Compound, Symmetry, Functional, Optical absorption per unit volume of a small spherical particle in water between 700 and 1350 nm [μm²/μm³]
Ti8Si6Mo10Pd3Rh, Fmmm, ML-DFT (r2SCAN), 3.5
SrGa2, P6/mmm, ML-DFT (r2SCAN), 7.3
LiPdAu2O4, C2/m, ML-DFT (r2SCAN), 8.4
ZrAl2Si, Cmcm, ML-DFT (r2SCAN), 3.2
Ti5Ru6In, P2/m, ML-DFT (r2SCAN), 2.2
YPt7Bi2P2, I4/mmm, ML-DFT (r2SCAN), 4.2
Mg9Zn35Co20Ag6, I4/m, ML-DFT (r2SCAN), 4.6
SrMgPt2Zn, I-4m2, ML-DFT (r2SCAN), 7.8
YbVGa, P-6m2, ML-DFT (r2SCAN), 4.9
Pd2Ni8Ge, C2/m, ML-DFT (r2SCAN), 3.3
La8Y12Al10Zn5Au5, Pmmm, ML-DFT (r2SCAN), 4.9
Ti4Rh5Zn, P4/mmm, ML-DFT (r2SCAN), 6.5